Values estimated by a neural network for materials that may not exist (not first-principles results)

Al8SbAs7 [F-43m], As on Al's site by ML-HSE06 (remark: further charges may be stable) -> transition level above valence band (+1/0) 0.92 eV
Tm2O3 [P-3m1], interstitial Tm by ML-HSE06 (remark: further charges may be stable; 4f levels left out) -> transition level above valence band (+1/0) 5.36 eV
strontium calcium oxide SrCaO2 [I41/amd], Gd incorporated on the Ca sublattice (GdCa) by ML-r2SCAN with HSE06 band edges (remark: further charges may be stable; 4f levels left out) -> transition level above valence band (+1/0) 5.03 eV
cadmium barium telluride CdBa3Te4 [P-43m], interstitial Ba (Ba_i) by ML-r2SCAN+rVV10 with HSE06 band edges (remark: further charges may be stable) -> transition level above valence band (+1/0) 2.10 eV
NiAl2O4 [P21/m], interstitial Al by ML-HSE06 (remark: further charges may be stable) -> transition level above valence band (+1/0) 4.35 eV
O7SeTe2 [Pmn21], Hg incorporated on the Te sublattice (HgTe) by ML-DD-RSH-CAM (remark: further charges may be stable) -> transition level above valence band (+1/0) 1.64 eV
lanthanum sulfide La2S3 [Fddd], P incorporated on the S sublattice (PS) by ML-DD-RSH-CAM (remark: further charges may be stable) -> transition level above valence band (+1/0) 1.47 eV
Cd2SnSiAs4 [I-4], Sn on Cd's site by ML-HSE06 (remark: further charges may be stable) -> transition level above valence band (+1/0) 0.89 eV
Cd2P4SiSn [I-4], Sn-site vacancy (VSn) by ML-r2SCAN with HSE06 band edges (remark: further charges may be stable) -> transition level above valence band (+1/0) 0.83 eV
Au2O3 [Fdd2], Ni on O's site by ML-r2SCAN with HSE06 band edges (remark: further charges may be stable) -> transition level above valence band (+1/0) 0.91 eV
In3AsP2 [Cc], interstitial H by ML-DD-RSH-CAM (remark: further charges may be stable) -> transition level above valence band (+1/0) 1.10 eV
zinc vanadium oxide Zn4V2O9 [P21], Al incorporated on the Zn sublattice (Al_Zn) by ML-HSE06 (remark: further charges may be stable) -> transition level above valence band (+1/0) 2.83 eV
AsGa2P [P-4m2], interstitial As (As_i) by ML-r2SCAN with HSE06 band edges (remark: further charges may be stable) -> transition level above valence band (+1/0) 0.83 eV
CaGeO3 [Pnma], F incorporated on the O sublattice (FO) by ML-HSE06 (remark: further charges may be stable) -> transition level above valence band (+1/0) 3.88 eV
Ra8NdY3Sb4O24 [P-1], Al on Sb's site by ML-HSE06 (remark: further charges may be stable; 4f levels left out) -> transition level above valence band (+1/0) 0.91 eV
tin oxide SnO2 [P42/mnm], Cr incorporated on the Sn sublattice (CrSn) by ML-HSE06 (remark: further charges may be stable) -> transition level above valence band (+1/0) 0.67 eV
GeP2Zn [I-42d], Ge-on-P antisite defect (GeP) by ML-DD-RSH-CAM (remark: further charges may be stable) -> transition level above valence band (+1/0) 0.12 eV
indium antimonide InSb [P63mc], Te incorporated on the Sb sublattice (TeSb) by ML-r2SCAN+rVV10 with HSE06 band edges (remark: further charges may be stable) -> transition level above valence band (+1/0) 0.35 eV
MnZr(PO4)2 [P-1], Zr on Mn's site by ML-HSE06 (remark: further charges may be stable) -> transition level above valence band (+1/0) 3.95 eV
cesium palladium fluoride Cs2PdF6 [Fm-3m], Sr incorporated on the Cs sublattice (SrCs) by ML-HSE06 (remark: further charges may be stable) -> transition level above valence band (+1/0) 3.01 eV
barium strontium oxide Ba4SrO5 [I4/m], Pr incorporated on the Sr sublattice (PrSr) by ML-HSE06 (remark: further charges may be stable; 4f levels left out) -> transition level above valence band (+1/0) 3.52 eV
O6Pb2Te [P312], Cl incorporated on the O sublattice (ClO) by ML-r2SCAN+rVV10 with HSE06 band edges (remark: further charges may be stable) -> transition level above valence band (+1/0) 1.94 eV
Ag2Ga2SeS3 [C2], Pt on Ga's site by ML-r2SCAN with HSE06 band edges (remark: further charges may be stable) -> transition level above valence band (+1/0) 0.61 eV
In4As3P [Pmm2], Se on P's site by ML-r2SCAN+rVV10 with HSE06 band edges (remark: further charges may be stable) -> transition level above valence band (+1/0) 0.65 eV